# A fitted model's guesses (not simulated directly)

When a film of cubic ZrRu(100) on SiO₂(001) (I4̄2d) is calculated with ML-r²SCAN+rVV10 with HSE06 band edges (remark: this method failed a lab check), the electron injection barrier is 2.60 eV.

When AlNa₂KO₃ (space group Pnma) is calculated with ML-r2SCAN (remark: without LO-TO splitting), the maximum zone-center phonon frequency (no LO-TO splitting) is 843 1/cm.

We ran ML-r²SCAN+rVV10 on Au(001) on TiC(110) (rock salt structure) (remark: this method failed a lab check) and found that its ideal work of separation is 2.89 J m-2.

When the junction between CaₓPb₁₋ₓHfO₃ (x = 0.5) and SrHfO₃, pseudomorphic on Ca₀.₅Pb₀.₅Zr₀.₅Sn₀.₅O₃(001) is calculated with an ML model of a dielectric-dependent hybrid + SOC (remark: this method failed a lab check), the valence band lineup (Ca₀.₅Pb₀.₅HfO₃ measured from SrHfO₃) is 1.51 eV.

We ran ML-r²SCAN+rVV10 with HSE06 band edges on ML PbI₂ supported on TiTe₂ (remark: this method failed a lab check) and found that its electron injection barrier is 0.78 eV.

We ran an ML model of a dielectric-dependent hybrid + SOC on LaGa0.25Sc0.75O3/BiScO3 on GdScO3(001) (remark: this method failed a lab check) and found that its valence band lineup (LaGa₀.₂₅Sc₀.₇₅O₃ measured from BiScO₃) is -0.95 eV.

When PbNiHo (space group P6̄2m) is calculated with ML-r2SCAN, the bulk elastic modulus is 94 GPa.

When Ir₂Sc₃(0001) surface (space group P3̄m1) is calculated with ML-r²SCAN+rVV10, the work function Φ is 3.04 eV.